A fitted model's guesses (not calculations).

formula; functional; remark; predicted Tauc gap [eV]
a-Zr25.5Hf8.9Al2.6O43.5N19.5; ML-r²SCAN with HSE06's shift; "a learned potential made the glass; this method failed a lab check"; 3.4
amorphous Si72Al17Ge11 oxide; ML-r²SCAN with HSE06's shift; "a learned potential made the glass; this method failed a lab check"; 6.0
amorphous gallium-arsenic-selenium (12 at.% Ga, 46 at.% As and 42 at.% Se); ML-r²SCAN with HSE06's shift; "a learned potential made the glass; this method failed a lab check"; 1.3
a-Si-Al-Ti-O (cation ratio Si:Al:Ti = 61:23:16); ML-r²SCAN with HSE06's shift; "a learned potential made the glass; this method failed a lab check"; 4.6
amorphous In88Hf6La6 oxide; ML-r²SCAN with HSE06's shift; "a learned potential made the glass; this method failed a lab check"; 2.3
a-Hf-Ti-Ta-Nb-O (cation ratio Hf:Ti:Ta:Nb = 70:17:7:6); ML-r²SCAN with HSE06's shift; "a learned potential made the glass; this method failed a lab check"; 4.3
amorphous Hf41Si36Ti23 oxide; ML-r²SCAN with HSE06's shift; "a learned potential made the glass; this method failed a lab check"; 4.4
amorphous P59Mg41 oxide; ML-r²SCAN with HSE06's shift; "a learned potential made the glass; this method failed a lab check"; 7.1
amorphous arsenic-antimony-selenium (23 at.% As, 12 at.% Sb and 65 at.% Se); ML-r²SCAN with HSE06's shift; "a learned potential made the glass; this method failed a lab check"; 1.5
amorphous Ta54Pt33Bi13 oxide; ML-r²SCAN with HSE06's shift; "a learned potential made the glass; this method failed a lab check"; 4.0
amorphous La43Sc38Ni19 oxide; ML-r²SCAN with HSE06's shift; "a learned potential made the glass; this method failed a lab check"; 4.6
amorphous Ti-doped Al2O3 (3 cation % Ti); ML-r²SCAN with HSE06's shift; "a learned potential made the glass; this method failed a lab check"; 4.5
a-Si-Ca-Al-O (cation ratio Si:Ca:Al = 42:35:23); ML-r²SCAN with HSE06's shift; "a learned potential made the glass; this method failed a lab check"; 6.3
a-Al25Sr13.9Hf7.4O29N24.7; ML-r²SCAN with HSE06's shift; "a learned potential made the glass; this method failed a lab check"; 3.7
amorphous Ba55Ga45 oxide; ML-r²SCAN with HSE06's shift; "a learned potential made the glass; this method failed a lab check"; 4.1
amorphous P22Sb24S54; ML-r²SCAN with HSE06's shift; "a learned potential made the glass; this method failed a lab check"; 1.7